These calculated values have been blurred a little, so none is exact.

The approximate HSE06 data give the pairing energy for neutral pair from neutral constituents (energy released on pairing) for a lattice vacancy neighboring a B substitutional (V(Ge)–B(Ge)) in alpha-Ge as 0.0 eV.
Our approximate HSE06 estimate of the pairing energy for neutral pair from neutral constituents (energy released on pairing) for a B substitutional neighboring an Al substitutional (B(Ge)–Al(Ge)) in α-Ge is -0.47 eV.
The table lists the approximate HSE06 pairing energy for neutral pair from neutral constituents (energy released on pairing) for a N substitutional on O neighboring a N substitutional on O (N(O)–N(O)) in wurtzite ZnO as about 0.77 eV.
When a vacancy on the N sublattice neighboring a B substitutional on Al (V(N)–B(Al)) in wurtzite AlN (remark: B_Al–v_N can rearrange into a lower defect) is treated with approximate HSE06, the pairing energy for neutral pair from neutral constituents (energy released on pairing) is 0.24 eV.
At the approximate HSE06 level, the pairing energy for neutral pair from neutral constituents (energy released on pairing) for S on C's site next to interstitial O in 4H-SiC (P63mc) is about 2.1 eV.
Density functional theory with approximate HSE06 puts the pairing energy for neutral pair from neutral constituents (energy released on pairing) for the F interstitial neighboring a B substitutional on Si (F(i)–B(Si)) in 4H-SiC (remark: B_Si–F_i can rearrange into a lower defect) at 3.77 eV.
Question: For a vacancy of N next to interstitial H in wurtzite GaN (P63mc), what is the pairing energy for neutral pair from neutral constituents (energy released on pairing) in approximate HSE06? Answer: about 2.19 eV.
For the H interstitial neighboring the H interstitial (H(i)–H(i)) in alpha-quartz GeO2 (P3121), the pairing energy for neutral pair from neutral constituents (energy released on pairing) at the approximate HSE06 level of theory is 2.21 eV.
The table lists the approximate HSE06 pairing energy for neutral pair from neutral constituents (energy released on pairing) for Al on Si's site next to Al on Si's site in 3C-SiC (F-43m) (remark: Al_Si(0) may not be converged) as about 0.11 eV.
In this work, the pairing energy for neutral pair from neutral constituents (energy released on pairing) for Pt on Si's site next to a vacancy of Si in diamond cubic Si (Fd-3m) at the approximate HSE06 level is about 2.47 eV.
For the pairing energy for neutral pair from neutral constituents (energy released on pairing) of S on N's site next to S on N's site in wurtzite GaN (P63mc), approximate HSE06 yields about -0.3 eV.
